All results below come from a machine-learned surrogate that estimates what the named method would give; none is a calculation or measurement. Some random noise has been added.

For vanadium at an interstitial site bound to a vacant site bordered by one Mg in substitutional positions in Si-I, we find the ML-hybrid DFT (HSE06) sequential binding energy (energy with which the preformed neutral cluster holds one further neutral interstitial) to be about 2.3 eV.
Based on ML-hybrid DFT (HSE06), the incremental interstitial binding energy for interstitial Cr bound to a cluster of four P substituted next to a vacancy in diamond-cubic germanium (Fd-3m, No. 227) (remark: all defects neutral) is estimated at 3.6 eV.
For one C atom in an interstitial position bound to the vacancy-centred C3V cluster in diamond-cubic Ge (Fd-3m), ML-hybrid DFT (HSE06) gives the neutral-interstitial binding energy as 4.78 eV.
Using ML-hybrid DFT (HSE06), we find that the overall binding energy for the Se2S2V complex in diamond cubic Si (Fd-3m, no. 227) (remark: all defects neutral) is about 10.8 eV.
